Approximate values from a learned model for materials that may not exist (not calculations):

ML-DFT-r2SCAN predicts that Fe5Sb2S2 (space group P42/m) has an energy of formation of -0.12 eV per atom. ML-r2SCAN+rVV10 predicts that monoclinic LiY2Zn4AgSe8 (space group P2, No. 3) has an energy of formation of -1.19 eV per atom. ML-r2SCANh gives orthorhombic Li3AtCl2 (space group Imm2, No. 44) an energy of formation of -1.79 eV per atom. ML-DFT-r2SCAN gives K3LiGa4O8 (space group P21) an energy of formation of -2.08 eV per atom.